formula, symmetry, theory, bulk elastic modulus [GPa]
NiCoV2, #123, ML-r²SCAN, 208
Mo2Cu2ThLa3O12, #12, ML-r²SCAN, 167
PdZr2Hf, #123, ML-r²SCAN, 118
Bi2GaBaRb12Sb5, #4, ML-r²SCAN+rVV10, 14